# Properties predicted by machine learning for possibly hypothetical materials

Within ML-r²SCAN, ordered GaGe0.5Si0.5 (I-42d) (at a temperature of 300 K) is found to have a percentage of lattice thermal conductivity from wave-like tunnelling of 0.5. Cs2SrYbSb2 (P-4m2) (at 300 K) was studied in ML-r²SCAN, where its percentage of lattice thermal conductivity from wave-like tunnelling equals 7.1. Within ML-r2SCAN+rVV10, MnAlTl2GaTe5 (I-4) (at a temperature of 300 K) is found to have a percentage of lattice thermal conductivity from wave-like tunnelling of 21.4. Within ML-r2SCAN+rVV10, Hg2FSe4 (Imm2) (at a temperature of 300 K) is found to have a percentage of lattice thermal conductivity from wave-like tunnelling of 24.3. Within ML-r²SCAN, francium protactinium oxide (FrPaO3) (Fd-3m) (at a temperature of 300 K) is found to have a percentage of lattice thermal conductivity from wave-like tunnelling of 5.4. Within ML-r²SCAN, Mg4P2O9 (P-3c1) (at a temperature of 300 K) is found to have a percentage of lattice thermal conductivity from wave-like tunnelling of 7.7. Within ML-r²SCAN, Sr2OCl2 (Fddd) (at 300 K) is found to have a percentage of lattice thermal conductivity from wave-like tunnelling of 11.5. Within ML-r2SCAN+rVV10, Mg2OBr2 (Ibam) (at a temperature of 300 K) is found to have a percentage of lattice thermal conductivity from wave-like tunnelling of 8.5. Sr4HfTiO8 (Pbam) (at 300 K) was studied in ML-r2SCAN+U, where its percentage of lattice thermal conductivity from wave-like tunnelling equals 20.0. Within ML-r²SCAN, bismuth titanium sulfide (Bi12TiS20) (I23) (at a temperature of 300 K) is found to have a percentage of lattice thermal conductivity from wave-like tunnelling of 44.6. Within ML-r2SCAN+U, barium iron ruthenium oxide (Ba8Fe2Ru2O13) (C2/m) (at a temperature of 300 K) is found to have a percentage of lattice thermal conductivity from wave-like tunnelling of 11.6. Ag3VSe3S (R3m) (at a temperature of 300 K) was studied in ML-r2SCAN+rVV10, where its percentage of lattice thermal conductivity from wave-like tunnelling equals 7.3. Within ML-r2SCAN+rVV10, strontium tungsten selenide (Sr2WSe4) (P21/m) (at a temperature of 300 K) is found to have a percentage of lattice thermal conductivity from wave-like tunnelling of 15.4. Within ML-r²SCAN, Fe3BO6 (Pmma) (at a temperature of 300 K) is found to have a percentage of lattice thermal conductivity from wave-like tunnelling of 7.4. cadmium indium bismuth arsenide (CdInBi2As2) (P1) (at a temperature of 300 K) was studied in ML-r²SCAN, where its percentage of lattice thermal conductivity from wave-like tunnelling equals 8.2. Within ML-r2SCAN+rVV10, indium aluminum sulfide (InAlS3) (R-3) (at a temperature of 300 K) is found to have a percentage of lattice thermal conductivity from wave-like tunnelling of 6.1.